ML-HSE06 + spin-orbit coupling predicts that the interface of Hg0.4375Mg0.5625S0.375Se0.625 with Hg0.125Zn0.25Cd0.625S0.875Te0.125 on a (001) MgSe0.875Te0.125 substrate (remark: this method failed a lab check) has an electron barrier from Hg0.4375Mg0.5625S0.375Se0.625 into Hg0.125Zn0.25Cd0.625S0.875Te0.125 of 0.01 eV. ML-HSE06 + spin-orbit coupling predicts that the interface of MgSe1−xTex (x = 0.0625) with AlAs1−xSbx (x = 0.0625) on a (001) GaAs substrate (remark: this method failed a lab check) has an electron barrier from MgSe0.9375Te0.0625 into AlAs0.9375Sb0.0625 of -0.09 eV. ML-HSE06 + spin-orbit coupling predicts that the interface of GaAs1−xSbx (x = 0.75) with Hg0.1875Zn0.5Mg0.3125S0.1875Te0.8125 on a (110) GaSb substrate (remark: this method failed a lab check) has an electron barrier from GaAs0.25Sb0.75 into Hg0.1875Zn0.5Mg0.3125S0.1875Te0.8125 of 0.44 eV. ML-HSE06 + spin-orbit coupling gives In0.5Al0.5As0.4375Sb0.5625/In0.875Ga0.125As on In0.875Al0.125As(001) (remark: this method failed a lab check) an electron barrier from In0.5Al0.5As0.4375Sb0.5625 into In0.875Ga0.125As of -0.95 eV.